Properties predicted by machine learning for possibly hypothetical materials:

amorphous Ge10Te49Se41 by ML-r2SCAN+rVV10 (remark: a learned potential made the glass) -> dens. 5.05 g/cm3
Pt in Ir at 800 K by ML-r2SCAN -> grain-boundary segregation free energy ΔG_seg -0.31 eV
melt-quenched amorphous TiCoBP (atomic ratio Ti:Co:B:P = 22:17:27:34) by ML-r2SCAN (remark: a learned potential made the glass) -> dens. 4.89 g/cm3
wolframite-type MgWO4 (−111)–Ga (010) interface by ML-r2SCAN+rVV10 with HSE06 band edges -> electron Schottky barrier 0.65 eV